Surrogate-model predictions

Within ML-estimated r²SCAN+rVV10, a ThSe2 (100)/KBr (100) stack is found to have a work of interfacial separation of 0.18 J/m².

Within ML-estimated r²SCAN+rVV10, Pd(111) on OsO2(101) (rutile structure) (remark: this method has passed no lab check, and failed one on pairs that react) is found to have a work of separation (WoS) of 2.22 J/m².